# Learned estimates of DFT results for real and hypothetical materials

ML-r2SCAN+rVV10 with HSE06 band edges run on tetragonal CdAs₂(110)/cubic PbF₂(111) junction finished: valence band offset Ev(film) − Ev(substrate) = 3.30 eV
ML-r2SCAN run on YNi3 on AlN(0001) finished: energy per unit interface area = 1.58 J m⁻²
ML-HSE06 run on InSnO2 (R-3m) finished: ΔHf = -1.23 eV atom⁻¹
ML-HSE06+SOC run on GaAs₁₋ₓPₓ (x = 0.0625)/InₓAl₁₋ₓP (x = 0.375) heterojunction (substrate: GaAs(001)) (remark: this method failed a lab check) finished: conduction band offset Ec(second layer) − Ec(first layer) = 0.01 eV
ML-r2SCAN+rVV10 run on CuMgBeAlS₄ (P2₁), Al/Cu site exchange, charge: 0 finished: site-exchange energy for two neighboring atoms = 1.50 eV
ML-r2SCAN run on HoRu₂Si₂ (holmium ruthenium silicide) (I4/mmm) finished: incompressibility = 164 GPa
ML-r2SCAN+rVV10 run on SrYAuTe₃ (strontium yttrium gold telluride) (Pnma) finished: lattice contribution to the thermal conductivity at 300 K (directional average, single isotope per element, r2SCAN + BTE) = 0.67 W m-1 K-1
ML-r2SCAN+rVV10 run on NbBi₉Te₅Pd₇(022̄1) (R3̄m) finished: WF = 4.40 eV